Estimated by a model fitted to DFT

1. zinc-blende InP [F-43m], La replacing an In atom paired with a Li atom occupying an In site: ML-HSE06 binding energy when E_F lies at the valence band's top 0.35 eV
2. bixbyite In2O3, Ge_In substitutional defect with substitutional Sc on the In site as its nearest neighbour: surrogate HSE06 binding energy associated with Ge_In(+1) + Sc_In(0) → Ge_In–Sc_In(+1) 0.03 eV
3. bixbyite yttrium sesquioxide, Mn interstitial paired with a vanadium interstitial: ML-DFT-HSE06 binding energy (positive if they attract) (Mn_i(-1) + vanadium_i(0) → Mn_i–vanadium_i(-1)) 0.65 eV
4. wurtzite GaN, one Sn atom in place of a host Ga atom immediately neighbouring one Hf atom in place of a host Ga atom: ML-predicted HSE06 binding energy (positive if they attract) (Fermi level at the conduction band's bottom) -0.31 eV
5. β-Ga2O3, K_Ga-Mo_Ga pair: ML-predicted HSE06 association energy for K_Ga(-2) + Mo_Ga(+1) → K_Ga–Mo_Ga(-1) 0.95 eV
6. fluorite CaF2, Ge_Ca substitution paired with N replacing a F atom: ML-HSE06 binding energy (attraction positive) for Ge_Ca(+2) + N_F(-1) → Ge_Ca–N_F(+1) 3.08 eV
7. 3C-SiC [F-43m], C_Si-K_i pair: ML-predicted HSE06 binding energy for E_F pinned at mid-gap 0.41 eV
8. In0.5Ga0.5As, with In and Ga in alternate (001) planes (the real alloy is mostly random), single Y atom replacing In paired with substitutional Sn on the In site at nearest-neighbour distance: ML-estimated HSE06 defect-pair binding energy for Sn_In(+1) + Y_In(0) → Sn_In–Y_In(+1) -0.02 eV
9. diamond-cubic Ge, N_Ge substitution next to a potassium interstitial: ML-estimated HSE06 binding energy (positive if they attract) (between neutral defects) 1.39 eV
10. h-BN, O_N-Zr_B complex: ML-predicted HSE06 binding energy at E_F = the valence band's top -0.19 eV
11. rock-salt MgO, N_O-Cu_i pair: surrogate HSE06 binding energy of the pair in charge state -2 0.22 eV
12. baddeleyite-type HfO2, tin substituting for hafnium next to interstitial nitrogen: ML-estimated HSE06 complex binding energy with E_F at the host's own trapped hole's level 0.5 eV
13. quartz-type GeO2, S on O's site next to interstitial Mn: ML-estimated HSE06 binding energy (positive if they attract) (S_O(0) + Mn_i(-1) → S_O–Mn_i(-1)) 0.33 eV
14. zinc-blende ZnTe, P_Zn substitution beside F at a Te site: ML-estimated HSE06 binding energy of the complex formed via F_Te(+1) + P_Zn(+1) → F_Te–P_Zn(+2) 0.43 eV
15. cubic Sc2O3, single Al atom replacing Sc directly beside W substituting for Sc: ML-estimated HSE06 binding energy associated with Al_Sc(-1) + W_Sc(-2) → Al_Sc–W_Sc(-3) 0.25 eV
16. orthorhombic Si2N2O, V_N-Na_i pair: ML-estimated HSE06 binding energy associated with v_N(-1) + Na_i(+1) → v_N–Na_i(0) 2.22 eV
17. wurtzite ZnO, C at a site normally held by O with one H atom in an interstitial position as its nearest neighbour: ML-HSE06 binding energy (Fermi level at the valence band's top) -1.18 eV
18. tetragonal SrTiO3, Ge in place of one Sr atom next to a vacant O site: ML-estimated HSE06 charge-neutral pair binding energy 0.66 eV
19. α-SnO [P4/nmm], In on Sn's site next to interstitial Co: ML-HSE06 binding energy, neutral complex from neutral partners 1.03 eV
20. rutile TiO2 [P42/mnm], O monovacancy and the O_Ti substitutional defect on neighbouring sites: ML-predicted HSE06 binding energy associated with O_Ti(-2) + v_O(+2) → O_Ti–v_O(0) 1.12 eV
21. zinc-blende ZnSe, Zn vacancy and the As-on-Zn substitution side by side: ML-estimated HSE06 binding energy (positive if they attract) (between neutral defects) 1.67 eV
22. rutile SnO2, In on Sn's site next to P on O's site: ML-estimated HSE06 binding energy (positive if they attract) (In_Sn(-1) + P_O(+3) → In_Sn–P_O(+2)) 1.98 eV
23. alpha-quartz SiO2, single N interstitial adjacent to Hf substituting for Si: ML-HSE06 equilibrium binding energy at mid-gap 0.55 eV
24. Hf0.5Zr0.5O2 in hafnia's polar orthorhombic form, with Hf and Zr in alternate (001) planes, Sr_Hf-Ti_Hf pair: estimated HSE06 pair binding energy at total charge -3 -0.16 eV
25. crystalline InGaZnO4, with Ga and Zn ordered in rows, Ca_In substitutional defect immediately neighbouring Al substituting for In: ML-estimated HSE06 binding energy for E_F pinned at mid-gap 0.08 eV
26. monoclinic ZrO2 [P21/c], F in place of one O atom paired with a Be atom at an interstitial site: ML-predicted HSE06 complex binding energy for total charge +1 0.12 eV
27. diamond, Be_C substitution paired with Cl on the C site: ML-HSE06 binding energy for Be_C(-1) + Cl_C(+3) → Be_C–Cl_C(+2) 5.02 eV
28. ZrSiO4 [I41/amd], 1NN complex of a vacancy on the Zr sublattice with Hf at a site normally held by Zr: ML-predicted HSE06 binding energy (attraction positive) for Hf_Zr(0) + v_Zr(-2) → Hf_Zr–v_Zr(-2) 0.1 eV
29. β-Si3N4, C_Si-Fe_Si pair: surrogate HSE06 energy released by the reaction C_Si(0) + Fe_Si(-1) → C_Si–Fe_Si(-1) 0.48 eV
30. bulk 2H-MoS2, one Ga atom in place of a host Mo atom adjacent to In on the Mo sublattice: estimated HSE06 pair binding energy at total charge -3 -0.52 eV
31. zinc-blende AlAs [F-43m], 1NN complex of the Li interstitial with the W_Al substitutional defect: estimated HSE06 fixed-charge binding energy for W_Al(+1) + Li_i(+1) → W_Al–Li_i(+2) -0.15 eV
32. wurtzite AlN, Hf atom occupying an Al site beside Fe at an Al site: surrogate HSE06 binding energy (positive if they attract) (Fermi level at mid-gap) 0.27 eV